Compound  Symmetry  Case  Theory  Remark  Result
melt-quenched amorphous GeAsTeSe (atomic ratio Ge:As:Te:Se = 6:12:53:29)  -  -  an ML model of a learned potential  -  volumetric mass density 5.09 g/cm^3
Ga₄O₅F₂  C2/m  -  ML-r²SCAN  without LO-TO splitting  highest phonon wavenumber at q = 0 (without LO–TO splitting) 810 cm^-1
Mg3Zn3Te3O2S  P3m1  -  ML-HSE06  -  estimated electronic band gap 0.91 eV
SrSi₂O₂  P3̄m1  -  ML-r2SCAN+U  -  estimated electronic band gap 0.33 eV
ZrRb₂Br₈  C2/m  Rb–Zr antisite pair, charge: 0  ML-r2SCAN+rVV10  -  antisite pair formation energy (nearby sites) 2.31 eV
SnSe₂ (stannic selenide)  Fdd2  Se(Sn) center, in the growth environment that most promotes this defect  ML-r2SCAN+rVV10 with HSE06 band edges  further charges may be stable  defect formation energy E^f for a mid-gap Fermi level 1.11 eV
GaP/Cd₀.₇₅Zn₀.₂₅Se heterojunction, pseudomorphic on InP(001)  -  -  ML-HSE06+SOC  this method failed a lab check  band offset VBM(first layer) − VBM(second layer) 0.64 eV
LuNbO₄ (lutetium orthoniobate)  C2/c  -  ML-r²SCAN  -  effective hole mass 2.20 m_e
MnNa₂Cl₄  Cmmm  -  ML-GW (G0W0@r2SCAN)  -  estimated electronic band gap 6.50 eV
Au (111)/PdGe (011) interface  -  -  ML-r2SCAN+rVV10  this method failed a lab check  work of separation (WoS) 2.06 J m⁻²
CaB₂O₄ (calcium metaborate)  P2₁/c  (010) surface plane  ML-r²SCAN  -  ionization energy 6.45 eV
YIn2N3  P61  (11-20) surface  ML-r²SCAN  -  ionization energy 4.47 eV
face-centered cubic platinum  -  La in dilute solid solution  ML-r²SCAN  -  dissolution energy from the elemental solute -2.50 eV
CaCSO₅  Pbca  Ca–S antisite pair, charge: 0  ML-r²SCAN  -  antisite pair formation energy (nearby sites) 4.97 eV
LuB₃O₆  Pca2₁  300 K  ML-r2SCAN+U  -  lattice thermal conductivity κl in the absence of isotopic disorder 7.0 W/(m·K)
NiSi (111)–Pt (111) interface  -  -  ML-r2SCAN+rVV10  this method failed a lab check  interfacial cleavage energy 4.11 J m⁻²